{"formula": "BaTe2(101) (I4/mcm)/LaYO3(110) (Pnma) interface", "xc": "ML-r2SCAN+rVV10 with HSE06 band edges", "valence offset (film less substrate) [eV]": 2.3}
{"formula": "CdSb4S7", "sg": "P2/m", "case": "at 300 K", "xc": "ML-r2SCAN+rVV10", "isotopically pure lattice thermal conductivity [W/(m K)]": 1.2}